Predictions of a model fitted to DFT for real and hypothetical materials

Crystal  Space group  Theory  Imaginary dielectric function ε_2 (interband only) at 1.5 eV
La₂Pd₄Sn₃Bi  #115  ML-r2SCAN  17
Hf5TaSi4  P4/m  ML-r2SCAN  20
Zn₃AsO₄  #121  ML-r2SCAN  1.3
KRh(BaO₃)₂  #148  ML-r2SCAN  4.7